Estimates for ideal, clean interfaces

trigonal CaCd₂Sb₂(011̄1)/trigonal SrMg₂Sb₂(101̄1) stack | surrogate r2SCAN+rVV10 | work of separation W_sep 0.4 J/m2
hexagonal Tm(0001)/CsCl-type LiTl(111) stack | surrogate r2SCAN+rVV10 | work of separation W_sep 1.96 J/m2
Cmcm HfSi2(021) on Pm-3m LaMg(110) | surrogate r2SCAN+rVV10 | work of separation W_sep 2.48 J/m2
orthorhombic PtGe₂(101)/face-centered cubic Ag(110) stack | surrogate r2SCAN+rVV10 | work of separation W_sep 1.83 J/m2
α-W(110)/orthorhombic Au₂O₃(110) stack | surrogate r2SCAN+rVV10 (remark: this method failed a lab check: work of separation) | work of separation W_sep 5.94 J/m2
CsCl-type PrHg(111)/cubic ScSe(100) stack | surrogate r2SCAN+rVV10 | work of separation W_sep 1.13 J/m2
monoclinic Ti₈Se₃(001)/rhombohedral RbDyO₂(101̄4) stack | surrogate r2SCAN+rVV10 (remark: this method failed a lab check: work of separation) | work of separation W_sep 1.37 J/m2
P63/mmc Hf(10-10) on Fm-3m Pd(100) | surrogate r2SCAN+rVV10 | work of separation W_sep 5.62 J/m2
zircon-type TbPO₄(100)/rhombohedral RbDyO₂(0001) stack | surrogate r2SCAN+rVV10 | work of separation W_sep 0.45 J/m2
Fm-3m Co2MnSn(100) on P-4m2 CdZnTe2(001) [zincblende (100)] | surrogate r2SCAN+rVV10 (remark: this method failed a lab check: work of separation) | work of separation W_sep 1.86 J/m2
tetragonal Ba₂PbO₄(112)/orthorhombic ScAlN₂(100) [wurtzite (11-20)] stack | surrogate r2SCAN+rVV10 | work of separation W_sep 2.02 J/m2
interface between Ag(001) and C40-structured VSi₂(112̄1) | surrogate r2SCAN+rVV10 (remark: this method has passed no lab check, and failed one on pairs that react) | work of separation W_sep 2.09 J/m2
P4/nmm LaOBr(001) on R-3m RbErS2(0001) | surrogate r2SCAN+rVV10 | work of separation W_sep 0.19 J/m2
TaN(112̄0) (P6̄2m)/L12 VIr₃(110) stack | surrogate r2SCAN+rVV10 | work of separation W_sep 3.25 J/m2
cubic PtAl(110)/C15 MgCu₂(100) stack | surrogate r2SCAN+rVV10 | work of separation W_sep 2.91 J/m2
CsCl-type LiTl(100)/tetragonal Ti₄O₅(100) stack | surrogate r2SCAN+rVV10 | work of separation W_sep 1.56 J/m2